Machine-learning estimates, not calculations

| formula | case | method | Eb for neutral pair from neutral constituents (positive if bound) [eV] |
|---|---|---|---|
| 4H-SiC | bismuth atom occupying a silicon lattice site complexed with antisite silicon on the carbon sublattice (BiSi–SiC) | estimated HSE06 | 0.38 |